tetragonal NaLaCu$_{2}$F$_{8}$ [P4$_{2}$/mcm], 300 K; ML-r2SCAN; κ$_{L}$ (isotopically pure): 1.7 W/mK
Mn/SiGe (Ge fraction 0.34375) interface on In$_{0.35}$Ga$_{0.65}$As(110); ML-HSE06+SOC (remark: this method failed a lab check); barrier height for electrons going from Mn to Si$_{0.65625}$Ge$_{0.34375}$: -0.4 eV